Rough figures, taken from calculations and perturbed at random

approximate HSE06 run on HfZrO4 in Pc, Ta occupying one Hf site next to C substituting for O, an ordered alloy finished: -1/-3 charge-state transition energy above the VBM = 5.42 eV